amorphous Ga32Hf29Zr20Te19 oxide | ML-r2SCAN+rVV10 (remark: a learned potential made the glass) | formation energy -2.72 eV/atom